Estimated by a model fitted to DFT

Calculations on Fd-3m LaNi2(111) on R-3m RbLaSe2(0001) with estimated r2SCAN+rVV10 (remark: this method failed a lab check: work of separation) yield a work of separation of 0.46 J/m².